formula, method, remark, work of separation [J/m²]
orthorhombic Y3Ge5(011)/YAs(100) [Fm-3m] junction, ML-r²SCAN+rVV10, this method failed a lab check, 1.1
monoclinic Al2O3(100)/cubic SrN2O6(111) junction, ML-r²SCAN+rVV10, this method failed a lab check, 0.4
Pm-3m NiAl(110) on P63/mmc Li3P(0001), ML-r²SCAN+rVV10, this method failed a lab check, 1.0
hexagonal BN(0001)/pyrite-type PtAs2(100) junction, ML-r²SCAN+rVV10, this method failed a lab check, 0.3